# Surrogate-model predictions for materials that may not exist (not calculations)

Calculations on Mo<sub>46</sub>Sc<sub>16</sub>Si<sub>38</sub> glass with ML-r2SCAN (remark: a learned potential made the glass) yield a density of 6.43 g/cm³.
With ML-LDA, we obtain for the (112) surface of Cu5Na6 (Immm) a work function of 2.79 eV.
Calculations on VPt9Zn2 (P4/mmm) with ML-r2SCAN yield a plasma frequency of 4.08 eV.
Calculations on C at the O position in orthorhombic scandium niobate (Pnc2) (in the growth that favours it most) with ML-r2SCAN with HSE06 band edges (remark: further charges may be stable) yield a formation energy with Fermi level in mid gap of 3.06 eV.
Calculations on amorphous Nb<sub>24</sub>Sb<sub>47</sub>Se<sub>4</sub>Te<sub>25</sub> with ML-r2SCAN (remark: a learned potential made the glass) yield a static dielectric constant of 29.7.
With ML-r2SCAN with hybrid band edges, we obtain for amorphous Hf0.9Sc0.1O1.67N0.19 on 4H-SiC (remark: a learned potential made the glass; this method failed a lab check) an electron barrier of 0.60 eV.
Calculations on the (10-14) surface of VCoRu3Al3 (R-3m) with ML-r2SCAN yield an adsorption energy of F by r2SCAN of -1.49 eV.
Calculations on a (130)-oriented orthorhombic Ag1 Li1 S1 surface (Cmcm) with an ML model of the study of adsorption in HSE06 (starting from r2SCAN's structures) yield an adsorption energy of H by HSE06 of 1.40 eV.
Calculations on triclinic C<sub>10</sub>H<sub>12</sub>N<sub>4</sub>OS (P-1) with ML-r2SCAN+rVV10 yield a mean electron effective mass of 5.5 electron masses.
Calculations on Y on Ba's site in BaPt2S3 (P41212) with ML-r2SCAN with HSE06 band edges (remark: further charges may be stable) yield a transition level above valence band (+1/0) of 1.97 eV.
Calculations on Li2HgGeTe4 (I-4) with ML-HSE06 yield a static dielectric constant of 10.9.
Calculations on amorphous Ta<sub>0.46</sub>Bi<sub>0.39</sub>Al<sub>0.15</sub>O<sub>1.96</sub> with ML-r2SCAN with HSE06's shift (remark: a learned potential made the glass; this method failed a lab check) yield an estimated Tauc gap of 4.13 eV.
Calculations on Cu (100)/1L-ZrNCl with ML-r2SCAN+rVV10 with HSE06 band edges (remark: this method failed a lab check) yield an electron barrier of 0.12 eV.
With ML-HSE06 with spin-orbit coupling where it matters, over all directions, we obtain for trigonal C1 Gd1 O1 Sc1 (P-3m1) a mean electron effective mass of 0.33 electron masses.
With ML-r2SCAN, we obtain for a (100)-oriented orthorhombic In4 Ru1 Sr1 surface (Pmma) a work function of 3.88 eV.
Calculations on amorphous As<sub>23</sub>Ga<sub>47</sub>S<sub>30</sub> with an ML model of a learned potential yield a density of 4.15 g/cm³.
With ML-r2SCAN, we obtain for tetragonal As2 Ba2 F7 Na2 Ni2 Pd1 (P4/nmm) a mean linear thermal expansion at 300 K of 20.0 ppm/K.
Calculations on a P interstitial in rhombohedral Al2 As1 P1 (R3m) with ML-r2SCAN with HSE06 band edges (remark: further charges may be stable) yield a transition level above valence band (0/-1) of 1.17 eV.
Calculations on a (210)-oriented cubic Rh3 Ru1 surface (Pm-3n) with ML-r2SCAN yield a work function of 4.84 eV.
Calculations on a (01-15)-oriented rhombohedral Ac2 Co4 Y1 surface (R-3m) with ML-RPBE yield an adsorption energy of HCOO by RPBE of -3.06 eV.
Calculations on amorphous Ge<sub>40</sub>Se<sub>17</sub>Si<sub>20</sub>Te<sub>23</sub> with ML-r2SCAN+rVV10 (remark: a learned potential made the glass) yield a density of 4.65 g/cm³.
Calculations on the P4/nmm SmSF (001)/Pmmm KAuO<sub>2</sub> (010) interface with ML-r2SCAN+rVV10 (remark: this method failed a lab check) yield a work of separation of 0.23 J/m².
Calculations on the P6<sub>3</sub>/mmc AlTi<sub>4</sub>N<sub>3</sub> (0001)/P6<sub>3</sub>/mmc BN (0001) contact with ML-r2SCAN+rVV10 with HSE06 band edges (remark: this method failed a lab check) yield an electron barrier of 1.95 eV.
With ML-r2SCAN, we obtain for a (101)-oriented monoclinic C5 Sc2 Ta3 surface (C2/m) a surface energy of 1.63 J/m².
Calculations on rhombohedral In1 O6 Sc1 Zn3 (R3m) with ML-r2SCAN+U and HSE06 yield a static dielectric constant of 11.1.
With ML-r2SCAN, we obtain for the (10-14) surface of AcInO3 (R3c) an ionization potential of 5.46 eV.
Calculations on the I4/mmm RbAgO (110)/P4<sub>2</sub>/mnm TiO<sub>2</sub> (100) interface with ML-r2SCAN+rVV10 with HSE06 band edges yield a valence offset (film less substrate) of 2.23 eV.
With ML-r2SCAN, we obtain for orthorhombic Al1 O5 Sb1 Sr2 (Pca2<sub>1</sub>) a hole mass of 3.6 m_e.
With ML-r2SCAN+rVV10, we obtain for monoclinic CH<sub>6</sub>BeBr<sub>3</sub>P (Pc) a mean electron effective mass of 0.71 electron masses.
Calculations on monoclinic Na2 P2 S9 Sr1 Th1 (P2/m) (at 300 K) with ML-r2SCAN+rVV10 yield an isotopically pure lattice thermal conductivity of 0.64 W/(m K).
Calculations on bilayer AlO(OH) with ML-r2SCAN+rVV10 (remark: this method failed a lab check) yield a work of separation of 0.931 J/m².
With ML-r2SCAN, we obtain for a (100)-oriented tetragonal Ba1 N3 Nb1 Sn1 surface (I4mm) (from the bulk band edges) an ionization potential of 3.50 eV.